Machine-learning estimates for real and hypothetical materials (not calculations):

When BeAcSi [P6_3/mmc] is calculated with ML-GGA-PBEsol, the resistivity at 300 K is 40 μΩ cm.
When a neutral Be vacancy in CaBeB14 [Imma] (Be-rich) is calculated with ML-r²SCAN, the formation energy is 2.0 eV.
When Pt3Zr(20-23) [P6_3/mmc] is calculated with ML-r²SCAN, the surface energy is 2.2 J/m².
We ran ML-r²SCAN on a single Ba ↔ La site swap in La6SrBa3O13 [Pna2_1] (charge: 0) and found that its energy to exchange two nearby atoms is 0.5 eV.
We ran ML-r²SCAN on PuCaCs2O6 [Fm-3m] and found that its estimated band gap is 0.7 eV.
We ran ML-r2SCAN+rVV10 on Pt2LaSi2(103) [P4/nmm] and found that its work function is 3.9 eV.
We ran ML-r²SCAN on Sc4MgMo6 [Cmmm] and found that its formation energy is 0.1 eV per atom.
We ran ML-r2SCAN+rVV10 on non-crystalline Ta0.55Ti0.45O2.275 (remark: a learned potential made the glass) and found that its density is 6.2 g/cm³.